Surrogate-model predictions

estimated DFT-r2SCAN run on tetragonal O3SrTi (space group I4/mcm, #140), interstitial fluorine diffusion, tetragonal, charge state +1 finished: migration barrier = 1.7 eV
ML-DFT-r2SCAN run on ZnSe (space group F-43m), Y migration by the vacancy mechanism, zinc-blende, on Zn's site, paired with a vacancy of Zn, charge -1 finished: migration barrier = 1.66 eV
ML-DFT-r2SCAN run on cubic Si (space group Fd-3m, #227), interstitial vanadium diffusion, diamond-cubic, charge state +3 finished: migration barrier = 1.33 eV
ML-predicted DFT-r2SCAN run on tetragonal O4SiZr (space group I4_1/amd, #141), interstitial arsenic diffusion, zircon-type, charge state -1 finished: migration barrier = 0.55 eV
ML-DFT-r2SCAN run on cubic GaP (space group F-43m, #216), migration of the Y_Ga–Va_Ga pair, zinc-blende, charge state -3 finished: migration barrier = 2.3 eV
ML-DFT-r2SCAN run on orthorhombic F3Y (space group Pnma, #62), migration of the N_F–Va_F pair, orthorhombic, charge state -1 finished: migration barrier = 1.38 eV
ML-estimated DFT-r2SCAN run on La2O3 (space group P-3m1), Lu migration by the vacancy mechanism, hexagonal, on La's site, paired with a vacancy of La, charge -3 finished: migration barrier = 1.87 eV
ML-DFT-r2SCAN run on cubic TeZn (space group F-43m, #216), migration of the Sc_Zn–Va_Zn pair, zinc-blende, charge state -1 finished: migration barrier = 1.33 eV
surrogate DFT-r2SCAN run on cubic CdTe (space group F-43m, #216), migration of the Re_Cd–Va_Cd pair, zinc-blende, charge state -1 finished: migration barrier = 1.74 eV
ML-estimated DFT-r2SCAN run on cubic Pt (space group Fm-3m, #225), migration of the Ge_Pt–Va_Pt pair, fcc finished: migration barrier = 0.95 eV
estimated DFT-r2SCAN run on cubic GaSb (space group F-43m, #216), migration of the Ni_Ga–Va_Ga pair, zinc-blende, charge state 0 finished: migration barrier = 1.47 eV
ML-DFT-r2SCAN run on hexagonal MoS2 (space group P6_3/mmc, #194), interstitial chlorine diffusion, bulk 2H, charge state -1 finished: migration barrier = 0.92 eV
ML-estimated DFT-r2SCAN run on monoclinic Al2O3 (space group C2/m, #12), interstitial silver diffusion, θ-phase, charge state +2 finished: migration barrier = 0.46 eV
ML-DFT-r2SCAN run on tetragonal O2Sn (space group P4_2/mnm, #136), migration of the Cu_Sn–Va_Sn pair, rutile, charge state -6 finished: migration barrier = 1.77 eV
ML-predicted DFT-r2SCAN run on cubic Al (space group Fm-3m, #225), migration of the Cu_Al–Va_Al pair, fcc finished: migration barrier = 0.84 eV
estimated DFT-HSE06 run on cubic AsGa (space group F-43m, #216), migration of the Nb_Ga–Va_Ga pair, zinc-blende, charge state -1 finished: migration barrier = 2.08 eV
ML-predicted DFT-r2SCAN run on hexagonal Ti (space group P6_3/mmc, #194), migration of the C_Ti–Va_Ti pair, hcp finished: migration barrier = 1.42 eV
ML-estimated DFT-r2SCAN run on hexagonal Co (space group P6_3/mmc, #194), migration of the Bi_Co–Va_Co pair, hcp finished: migration barrier = 1.11 eV
ML-DFT-r2SCAN run on cubic CSi (space group F-43m, #216), interstitial cobalt diffusion, 3C, charge state +1 finished: migration barrier = 2.46 eV
surrogate DFT-r2SCAN run on cubic Ta (space group Im-3m, #229), migration of the C_Ta–Va_Ta pair, bcc finished: migration barrier = 1.42 eV
ML-estimated DFT-HSE06 run on tetragonal HfO4Si (space group I4_1/amd, #141), interstitial niobium diffusion, zircon-type, charge state +5 finished: migration barrier = 1.38 eV
ML-DFT-r2SCAN run on cubic InP (space group F-43m, #216), interstitial nickel diffusion, zinc-blende, charge state 0 finished: migration barrier = 0.74 eV
estimated DFT-r2SCAN run on tetragonal O2Ti (space group I4_1/amd, #141), interstitial molybdenum diffusion, anatase, charge state +2 finished: migration barrier = 1.48 eV
estimated DFT-r2SCAN run on orthorhombic HfO2 (space group Pca2_1, #29), migration of the Y_Hf–Va_Hf pair, polar orthorhombic, charge state -5 finished: migration barrier = 2.86 eV
estimated DFT-r2SCAN run on TaC (space group Fm-3m), Mo migration by the vacancy mechanism, rock-salt, on Ta's site, paired with a vacancy of Ta finished: migration barrier = 5.14 eV
ML-predicted DFT-r2SCAN run on hexagonal BeO (space group P6_3mc, #186), interstitial germanium diffusion, wurtzite, charge state +2 finished: migration barrier = 1.64 eV
surrogate DFT-r2SCAN run on cubic O3Sc2 (space group Ia-3, #206), migration of the Mo_Sc–Va_Sc pair, bixbyite, charge state -2 finished: migration barrier = 3.08 eV
ML-predicted DFT-HSE06 run on ZnS (space group F-43m), Te migration by the vacancy mechanism, zinc-blende, on S's site, paired with a vacancy of S, charge +2 finished: migration barrier = 2.05 eV
ML-DFT-r2SCAN run on trigonal O2Si (space group P3_221, #154), interstitial niobium diffusion, α-quartz, charge state +3 finished: migration barrier = 0.69 eV
ML-estimated DFT-r2SCAN run on monoclinic ordered Hf0.5Zr0.5O2 (space group Pc, #7), interstitial iron diffusion, ordered ferroelectric, charge state +1 finished: migration barrier = 2.11 eV
surrogate DFT-r2SCAN run on orthorhombic N2OSi2 (space group Cmc2_1, #36), interstitial tantalum diffusion, orthorhombic, charge state +3 finished: migration barrier = 1.22 eV
ML-estimated DFT-r2SCAN run on orthorhombic Si2Ti (space group Fddd, #70), migration of the B_Ti–Va_Ti pair, C54 finished: migration barrier = 3.29 eV